* triclinic Fe$_3$Al$_2$Si$_3$(001) on a monoclinic Ga$_4$GeO$_8$(20$\bar{1}$) substrate: ML-r²SCAN+rVV10 with HSE06 band edges valence-band edge of the film above that of the substrate 3.80 eV
* rhombohedral Mg$_2$B (space group R3m): ML-r²SCAN bulk elastic modulus 68 GPa